Estimated by a model fitted to DFT

Crystal; Functional; Remark; Interfacial work of separation [J m⁻²]
cubic InTe (111) with a hexagonal WB2 (0001) overlayer; estimated r2SCAN+rVV10; -; 2.3
rhombohedral CaCN2 (01-12) with a hexagonal Al5C3N (0001) overlayer; estimated r2SCAN+rVV10; -; 0.57
cubic La (100) with an orthorhombic NiSi (001) overlayer; estimated r2SCAN+rVV10; -; 3.17
monoclinic TaTe2 (20-1) with a hexagonal Tc (10-11) overlayer; estimated r2SCAN+rVV10; -; 1.75
rhombohedral KYS2 (0001) with a tetragonal Sr2Nb5O9 (001) overlayer; estimated r2SCAN+rVV10; this method failed a lab check: work of separation; 0.4
rhombohedral CuCrO2 (1-102) with a trigonal Te (10-10) overlayer; estimated r2SCAN+rVV10; -; 0.59
tetragonal MnIr (112) with a rhombohedral Bi (0001) overlayer; estimated r2SCAN+rVV10; -; 1.96
cubic InP (111)B with a rhombohedral RbTbSe2 (0001) overlayer; estimated r2SCAN+rVV10; -; 0.54